Source of all values: a machine-learned model estimating the named method's output, not calculations or measurements. Some random noise has been added.

For a system consisting of Hf (0001) deposited over a sheet density of 8.9e14 Cl atoms per cm² on HfO2 (111) (baddeleyite type) (remark: this method failed a lab check: a work of adhesion's change between two substrates), the ML-predicted r2SCAN+rVV10 relaxed separation work is 0.4 J m-2.
Within ML-predicted hybrid DFT (HSE06), the binding energy (positive if they attract) (between neutral defects) for a complex of vanadium at the Si position and Sr at the Si position in zinc-blende SiGe (atomically ordered alloy) comes to 1.5 eV.
The entry for an overlayer of Cu (111) on paratellurite-structured TeO2 (101) with 1.0e15 S atoms per square centimetre at the buried interface (remark: this method failed a lab check: a work of adhesion's change between two substrates) records the ML-predicted r2SCAN+rVV10 relaxed separation energy per unit area as about 0.3 J m-2.
For the capture energy (drop in energy on adding one neutral interstitial to the neutral cluster) for the defect in α-germanium made by adding one W atom in an interstitial position to the vacancy-dopant cluster Zn2V, the ML-predicted hybrid DFT (HSE06) value is 1.9 eV.
